Mg2OF2 (space group No. 14) was studied in ML-r²SCAN, averaged at 300 K, over all directions, where its mean hole mass equals 5.7 mₑ.
Sr4Li3GaSiO14 (space group No. 8) was studied in ML-DFT (r2SCAN), where its energy of formation equals -2.19 eV per atom.